Output of a DFT surrogate:

When a (011̄2)-oriented rhombohedral CaZn₄InGaO₈ surface in R3m, #160 is calculated with ML-r²SCAN, the surface energy is 0.98 J/m2. When the (100) surface of Y5Li2Bi in I4/mcm is calculated with ML-r2SCAN+rVV10, the surface energy is 1.00 J/m2.